| formula | space group | theory | result |
|---|---|---|---|
| Na4HgTe2 | P4/mmm | ML-DFT-HSE06 | optical dielectric constant 5.86 |
| Sr3CoPtO6 | Pna2_1 | ML-DFT-HSE06 | optical dielectric constant 4.15 |
| Na2RuRhF10 | P6_3 | ML-r2SCAN and HSE06 | optical dielectric constant 2.41 |
| GdMnO4 | I4_1/amd | ML-r2SCAN and HSE06 | optical dielectric constant 4.17 |
| MgTaSF5 | P21 | ML-DFT-HSE06 | optical dielectric constant 2.43 |
| sodium tetrathiotantalate | I-43m | ML-DFT-HSE06 | optical dielectric constant 4.39 |
| ordered Sr0.125Ba0.875O | P3m1 | ML-DFT-r2SCAN | optical dielectric constant 3.82 |
| CaFeGe2O6 | P2_1/c | ML-DFT-HSE06 | optical dielectric constant 3.36 |
| KGdSe2 | R-3m | ML-DFT-r2SCAN | r2SCAN high-frequency relative permittivity 5.11 |
| Ba7LaN7O | P-1 | ML-r2SCAN and HSE06 | optical dielectric constant 6.42 |
| NaLuZn2F8 | I422 | ML-r2SCANh | optical dielectric constant 2.19 |
| ScGeNbO6 | P4_2nm | ML-DFT-r2SCAN | optical dielectric constant 4.99 |
| MnHfO3 | R-3 | ML-DFT-HSE06 | optical dielectric constant 4.07 |
| RaTl2Te2PdO10 | P312 | ML-DFT-HSE06 | optical dielectric constant 4.08 |
| Sr2CaS3 | P-3m1 | ML-DFT-r2SCAN | optical dielectric constant 4.40 |
| Sr17LaCoTi6Si2O36 | I4mm | ML-DFT-r2SCAN | r2SCAN high-frequency relative permittivity 4.45 |